Predictions of a model fitted to DFT (not calculations)

We ran ML-DFT-r2SCAN on Si4Ge2AsS in P-6m2 and found that its predicted band gap is 0.1 eV.

When the Hg0.6875Mg0.3125Se0.1875Te0.8125/CdSe0.5625Te0.4375 heterojunction (substrate: CdTe(001)) is calculated with ML-HSE06 with spin–orbit coupling (remark: this method failed a lab check), the band offset CBM(second layer) − CBM(first layer) is 0.3 eV.

When Mn3V29Pd2Pt6(101) surface in P4/mmm is calculated with ML-DFT-r2SCAN, the surface formation energy is 2.6 J/m2.

When the (110) surface of TlAcP2Se7 in P21/c (from the bulk band edges) is calculated with ML-r2SCAN+rVV10, the VBM depth below vacuum is 5.8 eV.

We ran ML-r2SCAN with HSE06's shift on Ge0.39Sb0.06Te0.24Se0.31 glass (remark: a learned potential made the glass; this method failed a lab check) and found that its predicted Tauc gap energy ET is 0.7 eV.

When amorphous Nb48Ta41Hf11 oxide is calculated with ML-r2SCAN with HSE06's shift (remark: a learned potential made the glass; this method failed a lab check), the predicted Tauc gap energy ET is 4.3 eV.

When Ge0.23Se0.38S0.39 glass is calculated with ML-r2SCAN+rVV10 (remark: a learned potential made the glass), the ΔE_form is -0.1 eV/atom.

We ran ML-r2SCAN+rVV10 on nickel monosilicide (111) (MnP structure) covered by iridium(001) (remark: this method failed a lab check) and found that its separation work is 4.9 J/m2.

We ran ML-r2SCAN+rVV10 on Rb3K2InI6(401) surface in C2/m and found that its surface formation energy is 0.2 J/m2.

We ran ML-DFT-r2SCAN on Al8Zn4Co5Mo2 in P4/mmm and found that its free-carrier plasma frequency is 3.2 eV.

When zinc tungstate (010) (wolframite structure) covered by vanadium(110) is calculated with ML-r2SCAN+rVV10 with HSE06 band edges, the n-type SBH is 0.4 eV.

We ran ML-DFT-HSE06 on Ni on In's site in AgInO2 in R-3m (remark: further charges may be stable) and found that its transition level ε(+1/0) measured from the VBM is 0.1 eV.

When a neutral Hf vacancy in Cd2Hf3S8 in P4332 (Hf-rich) is calculated with ML-r2SCAN+rVV10, the formation enthalpy is 8.5 eV.

We ran ML-r2SCAN+U on BaMn(SeO4)2 in I2_12_12_1 and found that its electron effective mass m* is 0.6 mₑ.

We ran ML-DFT-r2SCAN on Ca2MgPd2(100) surface in P4/mbm and found that its workfunction is 3.0 eV.

We ran ML-r2SCAN with HSE06 band edges on N on O's site in CaSnO3 in R-3 (in the growth that favours it most) (remark: further charges may be stable) and found that its formation energy with the Fermi level at midgap is 3.2 eV.

When interstitial H in Bi2Te3 in C2/m is calculated with an ML model of the study of a defect (r2SCAN+rVV10, against HSE06's band edges) (remark: further charges may be stable), the ΔEf of the defect at midgap under optimal growth conditions for its formation is 1.1 eV.

When K2Cr2USe6 in C2/m is calculated with ML-DFT-HSE06, the predicted band gap is 1.5 eV.

When barium antimonate(0001) surface in P-31m (from the bulk band edges) is calculated with ML-DFT-r2SCAN, the VBM depth below vacuum is 4.8 eV.

When Ti0.48Ta0.31Ni0.21 glass is calculated with ML-DFT-r2SCAN (remark: a learned potential made the glass), the ΔE_form is 0.0 eV/atom.

We ran ML-DFT-r2SCAN on YPd3 on H-terminated diamond(001) and found that its interface energy per unit area is 1.5 J/m2.

When PbZnB2Se5 in C2 is calculated with ML-DFT-r2SCAN, the electronic part of the relative permittivity at the r²SCAN level is 7.8.

We ran ML-r2SCAN+rVV10 with HSE06 band edges on Fm-3m Rb2TeCl6(100) on Fd-3m Lu2Ti2O7(100) and found that its band offset VBM(film) − VBM(substrate) is 0.3 eV.

We ran ML-DFT-r2SCAN on Ba2ZnRhO6 in Fm-3m and found that its mh* is 2.5 mₑ.

We ran ML-DFT-r2SCAN on Fe3AlB2 in P4/mmm and found that its ρ(300 K) is 27 μΩ-cm.

When ScPt6Cu in P4/mmm is calculated with ML-DFT-r2SCAN, the heat of formation is -0.6 eV/atom.

We ran ML-r2SCAN with HSE06 band edges on Zn on Al's site in Co7Al22O40 in C2 (in the growth that favours it most) (remark: further charges may be stable) and found that its formation energy with the Fermi level at midgap is -0.1 eV.

When Ca6Bi2S9 in P21 is calculated with ML-r2SCAN+rVV10 (remark: without LO-TO splitting), the highest optical phonon frequency at Γ is 311 1/cm.

We ran ML-r2SCAN+rVV10 on Yb and Sn on each other's sites in YbSnP in P4/nmm (charge: 0) and found that its formation energy of a close antisite pair is 2.1 eV.

We ran ML-DFT-r2SCAN on BGe3N5 in P-1 and found that its predicted band gap is 2.6 eV.

When Pd on Hg's site in Cu2HgGeS4 in Pmn21 is calculated with ML-DD-RSH-CAM (remark: further charges may be stable), the transition level ε(+1/0) measured from the VBM is 0.6 eV.

When CsSnS3 in P-1 is calculated with ML-r2SCAN+rVV10, the mh* is 2.6 mₑ.